Crystal	Symmetry	Functional	Remark	Result
CaSnO₃/CaHfO₃ heterojunction, pseudomorphic on SrGeO₃(001)	-	an ML model of a dielectric-dependent hybrid with spin–orbit coupling	this method failed a lab check	hole barrier from the first layer into the second -0.45 eV
amorphous SiO2/HfO2 with an oxide layer of 75% Pa and 25% V	-	ML-r²SCAN	a learned potential made the glass; this method failed a lab check; the HfO2 is largely crystalline	threshold shift -0.258 V
LiY2CuSe4	R3m	ML-r2SCAN+rVV10	-	bulk modulus 56 GPa
glassy Co₀.₅₈Fe₀.₂₅Ga₀.₁₇	-	ML-r²SCAN	a learned potential made the glass	formation energy 0.01 eV/atom
Se₀.₆₆Pb₀.₁₈As₀.₁₆ glass	-	ML-r2SCAN+D3	a learned potential made the glass	formation energy -0.15 eV/atom
amorphous SiO₂/HfO₂ with a mixed-oxide dipole layer (75% Ba, 25% Ra)	-	ML-r²SCAN	a learned potential made the glass; this method failed a lab check; the HfO2 is largely crystalline	threshold shift -1.321 V
bilayer of FeTe	-	ML-r2SCAN+rVV10	this method failed a lab check	work of separation 0.324 J/m²
P213 RhSi(100) on R-3m KYS2(10-14)	-	ML-r2SCAN+rVV10 with HSE06 band edges	this method failed a lab check	electron barrier 1.17 eV